This document contains no calculations or measurements, only machine-learned estimates of what each named method would give. Some random noise has been added.

The surrogate r2SCAN prediction for the dopant segregation energy (best interface site relative to the semiconductor interior, negative if the interface is preferred) of one palladium atom in an interstitial position at the junction of W (bcc) and Si (100) (remark: an idealized interface) is -1.7 eV.
The short answer is that the surrogate r2SCAN interfacial segregation energy for the VGe2/Si (111) heterointerface hosting an extra boron atom between lattice sites (remark: an idealized interface) is about -3.5 eV.
The best-site segregation energy obtained with surrogate r2SCAN for nitrogen on a host lattice site at the interface that Si (100) forms with a-Hf0.5Zr0.5O1.45N0.36 (remark: an idealized interface; a learned potential made the glass) is -1.9 eV.
The table lists the surrogate r2SCAN interface segregation energy (lowest-energy interface site minus semiconductor bulk site) for a-La0.6Al0.4O1.5 on Ge (100) with the gold interstitial at the interface (remark: an idealized interface; a learned potential made the glass) as -2.03 eV.
Surrogate r2SCAN solute segregation energy (energy with the dopant at its preferred interface site less that with it in the semiconductor) for a single hydrogen interstitial at the buried interface of Ru2Si-covered SiGe (100) (remark: an idealized interface): -1.4 eV.
Estimated energy of segregation (dopant at the optimal interface site minus dopant in the semiconductor) for an interstitial lithium atom at the plane of contact between Tl and Si (100) (remark: an idealized interface) (surrogate r2SCAN): about -1.04 eV.
In this work, the segregation energy for an interstitial vanadium atom at the Co/Ge (110) interface (remark: an idealized interface) at the surrogate r2SCAN level is -4.7 eV.
We consider the chlorine interstitial at the HfRh3 (relaxed from COD 1537856)/Si (110) interface (remark: an idealized interface), for which the surrogate r2SCAN interfacial segregation energy (energy at the preferred interface site, taking the semiconductor interior as zero) is -3.39 eV.
As for the Cu_i defect at the boundary between SiGe (100) and a film of ScPt (relaxed from COD 1523662) (remark: an idealized interface), the segregation energy (final minus initial energy as the dopant leaves the semiconductor interior for the best interface site) with surrogate r2SCAN comes out at about -1.5 eV.
System: a single ruthenium interstitial at the junction of NbRh3 (relaxed from COD 1539040) and Si (100) (remark: an idealized interface); functional: surrogate r2SCAN; dopant segregation energy (best interface site relative to the semiconductor interior, negative if the interface is preferred): about -2.5 eV.
The surrogate r2SCAN number for the bulk-to-interface segregation energy of boron substituting for Ge sitting between the Y2Au film and the Ge (100) surface (remark: an idealized interface) is about -0.7 eV.
In the surrogate r2SCAN description of a single magnesium atom replacing Si at the interface of SiGe (110) with an overlayer of HfN (remark: an idealized interface), the interface segregation energy (referenced to the dopant inside the semiconductor, negative if the best interface site attracts it) is -0.98 eV.
The surrogate r2SCAN prediction for the interface segregation energy (lowest-energy interface site minus semiconductor bulk site) of oxygen at an interstitial site at the interface that Si (100) forms with a-Y0.8Al0.2O1.5 (remark: an idealized interface; a learned potential made the glass) is about -1.9 eV.
Q: What is the surrogate r2SCAN interface segregation energy (referenced to the dopant inside the semiconductor, negative if the best interface site attracts it) for the Be_Si substitutional defect at the interface between Cr3Si and Si (100) (remark: an idealized interface)? A: -2.6 eV.
For reference, the surrogate r2SCAN bulk-to-interface segregation energy for a single chlorine interstitial at the interface of V3Pd on Si (111) (remark: an idealized interface) is -3.49 eV.
If you need the dopant segregation energy (positive if the dopant prefers the semiconductor interior to every interface site) for substitutional indium on the Si site at an interface site in the Sr5Si3 (relaxed from COD 8101453)/SiGe (100) stack (remark: an idealized interface), surrogate r2SCAN gives -1.1 eV.
Entry for the VGe2/Ge (110) heterointerface hosting silver at an interstitial site (remark: an idealized interface): surrogate r2SCAN segregation energy (negative when the best interface site is more stable than a site inside the semiconductor) = about -1.7 eV.
The short answer is that the surrogate r2SCAN segregation energy (energy change on moving the dopant from inside the semiconductor to its most stable interface site) for the Cr_i defect at the junction of LaZn4 and Si (100) (remark: an idealized interface) is about -2.08 eV.
